bixbyite gallia, sulfur replacing oxygen (SO), under the most favorable growth conditions for the defect by ML-r2SCAN with HSE06 band edges (remark: further charges may be stable) => formation energy E_f of the defect with charge +1 for a Fermi level at the top of the valence band 0.78 eV
Ga₃InP₄ (I-42m), selenium replacing phosphorus (SeP), under the most favorable growth conditions for the defect by ML-r2SCAN with HSE06 band edges (remark: further charges may be stable) => formation energy E_f of the defect with charge +1 for a Fermi level at the top of the valence band -0.61 eV
BaMg₃TiN₄ (Cm), sulfur replacing nitrogen (SN), under the most favorable growth conditions for the defect by ML-r2SCAN with HSE06 band edges (remark: further charges may be stable) => formation energy E_f of the defect with charge +1 for a Fermi level at the top of the valence band -0.28 eV
BaMg₂GaO₄F (I4/mcm), fluorine vacancy (VF), under the most favorable growth conditions for the defect by ML-r2SCAN with HSE06 band edges (remark: further charges may be stable) => formation energy E_f of the defect with charge +1 for a Fermi level at the top of the valence band -2.78 eV
double perovskite calcium magnesium tungstate, sodium replacing calcium (NaCa), under the most favorable growth conditions for the defect by ML-r2SCAN with HSE06 band edges (remark: further charges may be stable) => formation energy E_f of the defect with charge +1 for a Fermi level at the top of the valence band 0.98 eV
Sb₃O₄F (P2₁/c), fluorine vacancy (VF), under the most favorable growth conditions for the defect by ML-r2SCAN with HSE06 band edges (remark: further charges may be stable) => formation energy E_f of the defect with charge +1 for a Fermi level at the top of the valence band -1.43 eV
Mg6SeS5 (C2/m), F on Se's site, in the growth that favours it most by ML-r2SCAN with HSE06 band edges (remark: further charges may be stable) => formation energy E_f of the defect with charge +1 for a Fermi level at the top of the valence band -1.46 eV
KTbS₂ (R-3m), interstitial hydrogen atom (Hᵢ), under the most favorable growth conditions for the defect by ML-r2SCAN+rVV10 with HSE06 band edges (remark: further charges may be stable) => formation energy E_f of the defect with charge +1 for a Fermi level at the top of the valence band 0.03 eV
ZnSc₂S₄ (Fd-3m), chromium replacing scandium (CrSc), under the most favorable growth conditions for the defect by ML-r2SCAN with HSE06 band edges (remark: further charges may be stable) => formation energy E_f of the defect with charge +1 for a Fermi level at the top of the valence band 0.07 eV
CdSiAsP (Cc), interstitial hydrogen atom (Hᵢ), under the most favorable growth conditions for the defect by ML-r2SCAN with HSE06 band edges (remark: further charges may be stable) => formation energy E_f of the defect with charge +1 for a Fermi level at the top of the valence band 0.69 eV
MgCd₂ZnTe₄ (I-4), arsenic replacing tellurium (AsTe), under the most favorable growth conditions for the defect by ML-r2SCAN+rVV10 with HSE06 band edges (remark: further charges may be stable) => formation energy E_f of the defect with charge +1 for a Fermi level at the top of the valence band 1.37 eV
Sc₂Se₃ (scandium sesquiselenide) (C2/m), interstitial hydrogen atom (Hᵢ), under the most favorable growth conditions for the defect by ML-r2SCAN with HSE06 band edges (remark: further charges may be stable) => formation energy E_f of the defect with charge +1 for a Fermi level at the top of the valence band 0.66 eV
wurtz-stannite AgCd₂GaS₄, silicon replacing gallium (SiGa), under the most favorable growth conditions for the defect by ML-r2SCAN with HSE06 band edges (remark: further charges may be stable) => formation energy E_f of the defect with charge +1 for a Fermi level at the top of the valence band -1.06 eV
Sc2S3 (Cc), S vacancy, in the growth that favours it most by ML-r2SCAN with HSE06 band edges (remark: further charges may be stable) => formation energy E_f of the defect with charge +1 for a Fermi level at the top of the valence band 0.36 eV
Cu2AlBS4 (I-4), Ir on Al's site, in the growth that favours it most by ML-r2SCAN with HSE06 band edges (remark: further charges may be stable) => formation energy E_f of the defect with charge +1 for a Fermi level at the top of the valence band 0.73 eV
AgP15 (P-1), Se on P's site, in the growth that favours it most by ML-r2SCAN+rVV10 with HSE06 band edges (remark: further charges may be stable) => formation energy E_f of the defect with charge +1 for a Fermi level at the top of the valence band -0.07 eV
CaMgSi₂O₆ (calcium magnesium disilicate) (C2/c), interstitial hydrogen atom (Hᵢ), under the most favorable growth conditions for the defect by ML-r2SCAN with HSE06 band edges (remark: further charges may be stable) => formation energy E_f of the defect with charge +1 for a Fermi level at the top of the valence band -2.05 eV
Ga₄SnO₇ (Pmn2₁), manganese replacing tin (MnSn), under the most favorable growth conditions for the defect by ML-r2SCAN with HSE06 band edges (remark: further charges may be stable) => formation energy E_f of the defect with charge +1 for a Fermi level at the top of the valence band -0.39 eV
La3AsO3 (C2/m), As vacancy, in the growth that favours it most by ML-r2SCAN with HSE06 band edges (remark: further charges may be stable) => formation energy E_f of the defect with charge +1 for a Fermi level at the top of the valence band -0.57 eV
Hf₂N₂S (Immm), bromine replacing sulfur (BrS), under the most favorable growth conditions for the defect by ML-r2SCAN with HSE06 band edges (remark: further charges may be stable) => formation energy E_f of the defect with charge +1 for a Fermi level at the top of the valence band -1.33 eV
Sr₂SiHg₃GeAs₁₀ (I-4), silicon vacancy (VSi), under the most favorable growth conditions for the defect by ML-r2SCAN with HSE06 band edges (remark: further charges may be stable) => formation energy E_f of the defect with charge +1 for a Fermi level at the top of the valence band 1.33 eV
K₂Ag₂HfTe₄ (C222), bromine replacing tellurium (BrTe), under the most favorable growth conditions for the defect by ML-r2SCAN with HSE06 band edges (remark: further charges may be stable) => formation energy E_f of the defect with charge +1 for a Fermi level at the top of the valence band 0.36 eV
Y₂O₃ (yttrium(III) oxide) (Ia-3), oxygen vacancy (VO), under the most favorable growth conditions for the defect by ML-r2SCAN with HSE06 band edges (remark: further charges may be stable) => formation energy E_f of the defect with charge +1 for a Fermi level at the top of the valence band -3.52 eV
LiBiS₂ (Fdd2), antisite sulfur on the lithium sublattice (SLi), under the most favorable growth conditions for the defect by ML-r2SCAN+rVV10 with HSE06 band edges (remark: further charges may be stable) => formation energy E_f of the defect with charge +1 for a Fermi level at the top of the valence band 0.59 eV
BaSnO₃ (barium metastannate) (Pm-3m), fluorine replacing oxygen (FO), under the most favorable growth conditions for the defect by ML-r2SCAN with HSE06 band edges (remark: further charges may be stable) => formation energy E_f of the defect with charge +1 for a Fermi level at the top of the valence band -2.19 eV
CsTeSe₃ (P2₁/c), chlorine replacing selenium (ClSe), under the most favorable growth conditions for the defect by ML-r2SCAN+rVV10 with HSE06 band edges (remark: further charges may be stable) => formation energy E_f of the defect with charge +1 for a Fermi level at the top of the valence band 0.72 eV
Lu₃AlO₆ (Cmc2₁), interstitial hydrogen atom (Hᵢ), under the most favorable growth conditions for the defect by ML-r2SCAN with HSE06 band edges (remark: further charges may be stable) => formation energy E_f of the defect with charge +1 for a Fermi level at the top of the valence band -1.49 eV
palmierite-type barium orthovanadate, nitrogen replacing oxygen (N_O), under the most favorable growth conditions for the defect by ML-r2SCAN with HSE06 band edges (remark: further charges may be stable) => formation energy E_f of the defect with charge +1 for a Fermi level at the top of the valence band 0.15 eV
Hg₃CdS₄ (I-42m), lithium replacing cadmium (LiCd), under the most favorable growth conditions for the defect by ML-r2SCAN+rVV10 with HSE06 band edges (remark: further charges may be stable) => formation energy E_f of the defect with charge +1 for a Fermi level at the top of the valence band 0.71 eV
In2S3 (Imm2), Br on S's site, in the growth that favours it most by ML-r2SCAN with HSE06 band edges (remark: further charges may be stable) => formation energy E_f of the defect with charge +1 for a Fermi level at the top of the valence band -0.85 eV
InPO₄ (indium orthophosphate) (Cmcm), fluorine replacing oxygen (FO), under the most favorable growth conditions for the defect by ML-r2SCAN with HSE06 band edges (remark: further charges may be stable) => formation energy E_f of the defect with charge +1 for a Fermi level at the top of the valence band -2.39 eV